Approximate values: calculated results with some random noise added.

In the case of V_{Ag}-mediated Al_{Ag} diffusion in cubic metallic silver (Fm-3m, No. 225, fcc), the activation energy for diffusion from approximate r²SCAN is 1.25 eV.
Checked the approximate r2SCAN+rVV10 with HSE06 band edges valence band offset of WTeS with respect to WSeTe for monolayer WSeTe stacked on monolayer WTeS (remark: this method failed a lab check: barrier for holes) and got about -1.83 eV.
Evaluating the metastable (+/0) CTL above the VBM for a complex of silicon replacing gallium and a zinc vacancy in monoclinic indium gallium zinc oxide (P2/m, No. 10, modeled as an ordered alloy) with approximate PBE0 gives 1.1 eV.
Next is a complex of lutetium replacing hafnium and strontium replacing hafnium in m-hafnium(IV) oxide (remark: the host may rearrange around Lu_Hf–Sr_Hf(-1); the host may rearrange around Sr_Hf(0)), where approximate PBE0 puts the Eb ((Lu_{Hf}–Sr_{Hf})′ formed from Lu_{Hf}′ + Sr_{Hf}×, positive if bound) at about 0.59 eV.
In the approximate HSE description of Ti on Zr's site next to a vacancy of O in monoclinic ZrO2 (P21/c), the Eb ((Ti_{Zr}–V_{O})′ formed from Ti_{Zr}′ + V_{O}×, positive if bound) is about 0.12 eV.
For reference, the approximate r²SCAN energy of segregation to the interface from within Si0.75Ge0.25 for Tl in place of Ge or Si at the interface of Si on Si0.75Ge0.25(001) (1.66×10¹⁴ per cm²) (remark: the alloy is an ordered stand-in) is -0.03 eV.
The table lists the approximate r2SCAN with HSE06 band edges φBn for the interface between molybdenum disilicide and silicon (001), with In segregated at the interface (remark: this method failed its lab check) as 1.2 eV.
The predicted (-/3-) CTL above the VBM for a complex of magnesium replacing hafnium and nitrogen replacing oxygen in ferroelectric orthorhombic hafnium(IV) oxide (remark: Mg_Hf–N_O(-1) has rearranged away from the named sites; the host may rearrange around Mg_Hf–N_O(-1)), using approximate r²SCAN, is about 1.44 eV.
The predicted formation energy ΔEf per vacancy for V_{Ni}-mediated Mo_{Ni} diffusion in cubic nickel (Fm-3m, No. 225, fcc), using approximate r²SCAN, is about 1.3 eV.
The approximate HSE Eb (neutral defects, positive if bound) for a complex of magnesium replacing copper and zinc replacing copper in cuprite (red copper oxide) (remark: the host may rearrange around Mg_Cu–Zn_Cu(0)) is 0.72 eV.
In the case of a Cd0.6875Mg0.3125S/Zn0.1875Cd0.8125S0.625Te0.375 heterostructure, strained to InP (001), the valence band offset of Cd0.6875Mg0.3125S with respect to Zn0.1875Cd0.8125S0.625Te0.375 from approximate HSE06 with spin–orbit coupling is -1.29 eV.
For a complex of scandium replacing hafnium and tantalum replacing hafnium in o-hafnium(IV) oxide (Pca21, No. 29) (remark: some electrons of Sc_Hf–Ta_Hf(-4) may be the host's own), approximate HSE gives the (2-/4-) CTL above the VBM as 5.7 eV.
